Crystal & Space group & System & Theory & Migration energy [eV] \\
\hline
Co$_3$TiS$_5$ & #14 & diffusion of interstitial sulfur, path: the easiest & ML-r2SCAN+rVV10 on a learned potential's paths & 0.6 \\
Pd$_5$Ir & #65 & V$_\text{Pd}$ migration, path: the easiest & ML-r2SCAN on a learned potential's paths & 1.0 \\
Al$_2$SbAs & #115 & diffusion of interstitial arsenic, path: the easiest & ML-HSE06 on a learned potential's paths & 0.9 \\
NaHg5Cl11 & C2/m & Na migration by the vacancy mechanism, charge: 1, path: the easiest & ML-r2SCAN+rVV10 on a learned potential's paths & 1.1 \\
CrP4O11 & P21/c & P migration by the vacancy mechanism, charge: 3, path: the easiest & ML-r2SCAN on a learned potential's paths & 2.0 \\
Sc$_6$PdC$_4$ & #63 & V$_\text{C}$ migration, path: the easiest & ML-r2SCAN on a learned potential's paths & 2.3 \\
TiSi$_3$O$_8$ & #71 & V$_\text{O}$ migration, ion charge: -2, path: the easiest & ML-HSE06 on a learned potential's paths & 1.6 \\
Zr$_2$Co$_2$Au & #127 & diffusion of interstitial gold, path: the easiest & ML-r2SCAN on a learned potential's paths & 0.6 \\
Ca$_4$Ta$_2$O$_9$ & #165 & diffusion of interstitial calcium, ion charge: 2, path: the easiest & ML-r2SCAN on a learned potential's paths & 1.2 \\
SrCaGe$_4$ & #216 & diffusion of interstitial germanium, path: the easiest & ML-r2SCAN on a learned potential's paths & 0.2 \\
La$_2$ZnO$_2$ & #139 & V$_\text{O}$ migration, path: the easiest & ML-r2SCAN on a learned potential's paths & 1.3 \\
CaAl2O4 & P21/m & Ca migration by the vacancy mechanism, charge: 2, path: the easiest & ML-r2SCAN on a learned potential's paths & 1.4 \\